Surrogate-model predictions

[estimated HSE06 hybrid DFT] monoclinic HfO2 in P21/c, Fe on Hf's site next to Sn on Hf's site (remark: shallow levels aren't counted): trap level Et − Ev (0/+) = 0.75 eV
[ML-predicted HSE06 hybrid DFT] wurtzite GaN in P63mc, P on Ga's site next to interstitial Ni (remark: shallow levels aren't counted): trap level Et − Ev (2+/3+) = 0.58 eV
[ML-estimated HSE06 hybrid DFT] theta-alumina, silicon–silicon complex (Si(Al)–Si(Al)) (remark: shallow levels aren't counted): trap level Et − Ev (2-/0) = 6.53 eV
[surrogate HSE06 hybrid DFT] h-boron nitride in P6_3/mmc, tin–nickel complex (Sn(B)–Ni(i)) (remark: shallow levels aren't counted): trap level Et − Ev (0/+) = 3.03 eV
[ML-predicted HSE06 hybrid DFT] 4H-silicon carbide, boron–sodium complex (B(C)–Na(i)) (remark: shallow levels aren't counted): trap level Et − Ev (0/+) = 0.21 eV
[ML-HSE06 hybrid DFT] α-quartz silica, hafnium–rhenium complex (Hf(Si)–Re(Si)) (remark: shallow levels aren't counted): trap level Et − Ev (+/2+) = 1.74 eV
[surrogate HSE06 hybrid DFT] monoclinic zirconia in P2_1/c, carbon–indium complex (C(Zr)–In(Zr)) (remark: shallow levels aren't counted): trap level Et − Ev (0/+) = 0.8 eV